{"compound": "V(110)/1L PtTe₂ junction", "method": "ML-r2SCAN+rVV10", "W_ad (unrelaxed) [J/m²]": 2.19}
{"compound": "MoSr on amorphous HfO2", "method": "ML-r²SCAN", "remark": "a learned potential made the glass", "W_sep (unrelaxed) [J/m²]": 2.50}
{"compound": "Os(0001)/Ca-ended orthorhombic perovskite-type CaZrO₃(010)", "method": "ML-r2SCAN+rVV10", "remark": "this method failed a lab check", "ideal work of separation [J/m²]": 1.24}
{"compound": "strontium gadolinium oxide Sr₃Gd₂O", "space_group": "Pbam, orthorhombic", "system": "(010) face", "method": "ML-r2SCAN+rVV10", "work function φ [eV]": 2.72}
{"compound": "Ba3Ti4As4", "space_group": "P-4m2", "system": "(100) surface", "method": "ML-r²SCAN", "work function φ [eV]": 2.81}
{"compound": "Be₃Zn₃SiHg₆S₁₄", "space_group": "Pc, monoclinic", "method": "ML-r2SCAN+rVV10", "electron effective mass [m0]": 0.215}
{"compound": "a-HfO₂/Sb₃Ti interface, interfacial oxygen 2 nm⁻²", "method": "ML-r²SCAN", "remark": "a learned potential made the glass", "W_sep (unrelaxed) [J/m²]": 1.84}
{"compound": "junction between InₓAl₁₋ₓAs (x = 0.6875) and Al₀.₅Ga₀.₅As₀.₃₇₅Sb₀.₆₂₅ grown on InP(001)", "method": "ML-HSE06 + spin-orbit coupling", "remark": "this method failed a lab check", "valence band offset ΔE_v (positive if lower in the second layer) [eV]": -0.45}
{"compound": "Sc3RuC4 on In2AsP(110)", "method": "ML-r²SCAN", "interfacial energy γ [J/m²]": -0.24}
{"compound": "Y2CuTe5", "space_group": "Cmcm", "method": "ML-r²SCAN", "plasma frequency ω_p [eV]": 3.68}
{"compound": "calcium manganese nickel antimonide Ca₂₄Mn₃NiSb₈", "space_group": "I4mm, tetragonal", "method": "ML-r2SCAN+D4", "shear elastic modulus [GPa]": 23.2}
{"compound": "junction between InₓAl₁₋ₓP (x = 0.8125) and AlAs grown on InP(001)", "method": "ML-HSE06 + spin-orbit coupling", "remark": "this method failed a lab check", "valence band offset ΔE_v (positive if lower in the second layer) [eV]": -0.12}
{"compound": "junction between AlAs₁₋ₓPₓ (x = 0.5625) and In₀.₅Ga₀.₅As₀.₇₅P₀.₂₅ grown on GaAs(110)", "method": "ML-HSE06 + spin-orbit coupling", "remark": "this method failed a lab check", "conduction band offset ΔE_c (positive if lower in the first layer) [eV]": -0.12}
{"compound": "4H-SiC(0001) covered by CrSi", "method": "ML-r2SCAN with HSE06 band edges", "remark": "this method failed a lab check", "Φ_Bn [eV]": 1.34}
{"compound": "Si(111) covered by LuB₂, with segregated W", "method": "ML-r2SCAN with HSE06 band edges", "remark": "this method failed a lab check", "Φ_Bn [eV]": 0.39}
{"compound": "magnesium beryllium hydride MgBeH₄", "space_group": "I4₁/amd, tetragonal", "method": "ML-r2SCAN+rVV10", "effective hole mass [m0]": 0.99}
{"compound": "amorphous Zn66B34 oxide", "method": "ML-r2SCAN with HSE06's shift", "remark": "a learned potential made the glass; this method failed a lab check", "predicted Tauc band gap [eV]": 3.44}
{"compound": "LiI(100) deposited on WSe₂(0001)", "method": "ML-r2SCAN+rVV10", "remark": "this method failed a lab check", "ideal work of separation [J/m²]": 0.25}
{"compound": "TaMoN(001) contact on La₂SiO₅(010), lattice match 2", "method": "ML-r2SCAN+rVV10 with HSE06 band edges", "remark": "this method failed a lab check", "Φ_Bn [eV]": 1.54}
{"compound": "junction between InₓGa₁₋ₓAs (x = 0.625) and In₀.₀₆₂₅Al₀.₅Ga₀.₄₃₇₅Sb grown on In₀.₅Ga₀.₅Sb(001)", "method": "ML-HSE06 + spin-orbit coupling", "remark": "this method failed a lab check", "valence band offset ΔE_v (positive if lower in the second layer) [eV]": -0.09}
{"compound": "vanadium oxide V₂O₅", "space_group": "Pmmn, orthorhombic", "system": "molybdenum-on-vanadium substitution (Mo_V)", "method": "ML-HSE", "remark": "further charges may be stable", "charge-state transition level (0/+) referenced to the VBM [eV]": 2.55}
{"compound": "cesium mercury nickel fluoride Cs₂Hg₂NiF₈", "space_group": "P-1, triclinic", "method": "ML-r2SCAN+U+rVV10", "effective hole mass [m0]": 5.0}
{"compound": "amorphous SiO₂/HfO₂ gate stack with 75% Pm–25% Ba oxide dipole layer", "method": "ML-r²SCAN", "remark": "a learned potential made the glass; this method failed a lab check; the HfO2 is largely crystalline", "gate threshold voltage shift [V]": -0.825}
{"compound": "amorphous Si66Mg34 oxynitride with 21% N", "method": "ML-r²SCAN", "remark": "a learned potential made the glass", "E_form [eV per atom]": -2.48}